Machine-learning estimates, not calculations

At the ML-predicted r2SCAN+rVV10 level, P4/mbm YB₄(001) on a Fm3̄m NbC(100) substrate shows an ideal work of separation of 2.34 J m-2.

According to ML-predicted r2SCAN+rVV10, Pm3̄m BaMoO₃(110) on a Pmc2₁ AlInN₂(100) [wurtzite (11-20)] substrate (remark: this method failed a lab check: work of separation) has an ideal work of separation of 2.08 J m-2.

At the ML-predicted r2SCAN+rVV10 level, P3̄m1 Ta₂C(011̄1) on a P6₃/mmc Nb₂AlC(0001) substrate shows an ideal work of separation of 5.15 J m-2.

According to ML-predicted r2SCAN+rVV10, Fm3̄m Cu(110) on a P3̄m1 AgScSe₂(101̄0) substrate (remark: this method failed a lab check: work of separation) has an ideal work of separation of 1.58 J m-2.

At the ML-predicted r2SCAN+rVV10 level, Im-3m W(110) on P-62m CaP(10-10) (remark: this method failed a lab check: work of separation) shows an ideal work of separation of 2.85 J m-2.

At the ML-predicted r2SCAN+rVV10 level, Fd-3m ScNi2(110) on Cmcm NbB(010) shows an ideal work of separation of 5.11 J m-2.

According to ML-predicted r2SCAN+rVV10, P6/mmm SrPd5(11-21) on Pm-3m LuPd(110) has an ideal work of separation of 3.23 J m-2.

According to ML-predicted r2SCAN+rVV10, Fm3̄m K₂O(110) on a P2₁/c As₂Se₃(010) substrate has an ideal work of separation of 0.55 J m-2.